Predictions of a model fitted to DFT (not simulated directly).

With ML-r²SCAN, we obtain for Fe2Ti7Ru9 (Fm-3m, No. 225) a rigidity modulus of 116 GPa.
Calculations on CaNiGe (P21/c, No. 14) with ML-r²SCAN yield a rigidity modulus of 30.8 GPa.
Calculations on Al3Sb2P (P3m1, No. 156) with ML-r2SCAN+rVV10 yield a rigidity modulus of 35.8 GPa.
With ML-r²SCAN, we obtain for MgZnIn4Te8 (P-1, No. 2) a rigidity modulus of 13.4 GPa.
With ML-r²SCAN, we obtain for LiB2C2 (R-3m, No. 166) a rigidity modulus of 54 GPa.
Calculations on GeAs4Se7 (P-3m1, No. 164) with ML-r2SCAN+D4 yield a rigidity modulus of 25.7 GPa.
Calculations on Ba7InAu7 (Pm-3m, No. 221) with ML-r2SCAN+rVV10 yield a rigidity modulus of 15.8 GPa.
Calculations on CdGa2GeN4 (C2/c, No. 15) with ML-r2SCAN+rVV10 yield a rigidity modulus of 88 GPa.